Task: estimate the ML-r²SCAN result for Ca4Y2Al6Cu6Rh3 in Pmm2.
Answer: absorption cross section per unit volume of a small sphere in water from 700 to 1350 nm 5.07 μm²/μm³